Estimates, from a fitted model

Columns: ML-estimated Debye temperature [K]; ML-estimated highest zone-center phonon frequency [meV]; ML-estimated formation enthalpy [eV/atom]; ML-estimated Young modulus [GPa]; ML-estimated polycrystalline bulk modulus [GPa]
Ca0.4Sr0.6MnO3 = 561 89.9 -2.6 233 167
BiYSe$_{2}$O = 205 53.7 -1.7 75 65
Cu$_{4}$ErTl (F-43m) = 270 30.1 -0.24 129 106
O$_{6}$W$_{6}$C = 363 106 -1.3 244 227
GaSnP3 = 325 49.5 -0.23 98 62
Hg$_{0.94}$SSr$_{0.06}$ = 152 40.2 -0.35 38.1 42.4
LaPt$_{1.6}$Ir$_{0.4}$Hg$_{9}$ = 137 20.8 -0.24 60 74
Fe$_{0.6}$Ir$_{0.4}$ (Fm-3m) = 333 30.8 -0.10 215 211
IrCu = 340 28.1 0.07 255 234
Pd$_{3}$Ru$_{2}$ = 392 29.3 0.06 264 231
TmCoGe = 332 32.8 -0.72 160 120
GdSi$_{12}$Ru$_{4}$ = 532 58.4 -0.49 240 174
Pd$_{0.93}$W$_{0.07}$ = 282 27.1 -0.03 164 202
RhYbP = 253 42.5 -1.3 150 143
Sr$_{2}$CuTe$_{0.15}$W$_{0.85}$O$_{6}$ = 365 106 -2.5 150 138
K$_{1.4}$Rb$_{1.6}$Sb$_{2}$Au$_{3}$ = 133 23.4 -0.42 25.8 21.3
Ni$_{3}$MgO$_{4}$ = 656 66.7 -1.7 249 184
BaGaSn = 227 24.7 -0.61 67 39.8
LiSeC0.9Zr0.1N = 206 265 -0.39 19.9 14.9
Ta$_{0.54}$Ni$_{1.46}$ = 387 32.3 -0.34 261 221
HoBSn = 332 68.7 -0.63 151 99
SrAlGa = 294 37.2 -0.39 73 44.6
Hf3InC = 321 67.3 -0.68 220 144
Mg$_{1.9}$Bi$_{0.1}$Pd = 285 36.8 -0.54 78 72